# Neural-network predictions for real and hypothetical materials (not calculations)

ML-r2SCAN+rVV10 with HSE06 band edges run on RbIO3 (11-20)/CuInSe2 (110) interface finished: ΔEv (RbIO3 relative to CuInSe2) = -2.35 eV
ML-HSE06 hybrid DFT run on Sr2PaP3 (space group C2/m) finished: predicted Eg = 1.48 eV
ML-RPBE run on MgNi5Ga2(101) slab (space group I4/mmm) finished: ΔE_ads(CO) at the RPBE level = -1.92 eV
ML-r2SCAN+rVV10 with HSE06 band edges run on Mg2BrCl3 (space group R-3m), point defect Ni_Mg (remark: further charges may be stable) finished: (0/+) level relative to the valence band maximum = 0.68 eV
ML-r2SCAN meta-GGA run on crystalline Ag3Cr electrode on a-Al2O3, with 7 O/nm² at the interface (remark: a learned potential made the glass; this method failed a lab check) finished: metal gate effective work function = 5.78 eV
an ML model of a dielectric-dependent hybrid + SOC run on SrSnxTi1−xO3 (x = 0.75)/LaxBi1−xLuO3 (x = 0.5) interface, (001) orientation, at the in-plane lattice constant of SrTiO3 (remark: this method failed a lab check) finished: ΔEv (SrSn0.75Ti0.25O3 relative to La0.5Bi0.5LuO3) = -1.59 eV
ML-RPBE run on K2B3C2N(101) slab (space group C2) finished: Ead of H using RPBE = -0.47 eV
ML-r2SCAN meta-GGA run on Na3KRe2N6 (space group Aem2) finished: isotropic average of the lattice thermal conductivity tensor at room temperature without isotopic disorder (phonon Boltzmann equation, r2SCAN meta-GGA) = 1.88 W m-1 K-1
an ML model of a learned potential run on amorphous Al84Ta8Si8 oxide finished: volumetric mass density = 3.46 g cm⁻³
ML-r2SCAN+rVV10 with HSE06 band edges run on monolayer ZrS3 contacted by Ru (0001) (remark: this method failed a lab check) finished: ΦBn = 0.19 eV
ML-r2SCANh run on GdSbO3 (space group R3m) finished: low-frequency dielectric constant = 9.2
ML-r2SCAN+rVV10 with HSE06 band edges run on BaS (100)/Xe (110) interface finished: ΔEv (BaS relative to Xe) = 3.35 eV
ML-r2SCAN meta-GGA run on Sr4GeUB4O14 (space group P-4) finished: predicted Eg = 1.14 eV
ML-r2SCAN meta-GGA run on Zn2Ta2O7 (space group C2/m) finished: electron effective mass = 1.22 m0
ML-r2SCAN+rVV10 run on Ni3Sn4 (100)/PbI2 (0001) [4H polytype] (remark: this method failed a lab check) finished: interfacial work of separation = 0.64 J m-2
ML-r2SCAN+rVV10 run on Cu2MgSnSeS3(11-2) slab (space group Cm) finished: E_surf = 0.67 J m-2